Formula; Symmetry; Functional; Formation energy [eV/atom]
Zr3Mn2In; P4/mmm; ML-r²SCAN; -0.17
Sc₄MgTe₃; Pm3̄m; ML-r2SCAN+rVV10; -0.93
HfCr₁₈Ga₁₀N₇; P6₃/mcm; ML-r²SCAN; -0.38
CaLaZnAl; F-43m; ML-r²SCAN; -0.33
Y6BeC5; P63/mcm; ML-r2SCAN+rVV10; -0.32
Ba₂₄W₆TcSbO₄₈; Fm3̄m; ML-r²SCAN; -2.80
CdGa₂O₄ (cadmium gallate); P6₃; ML-r²SCAN; -1.80
K₂Na₂PtO₄; P2₁/c; ML-r²SCAN; -1.30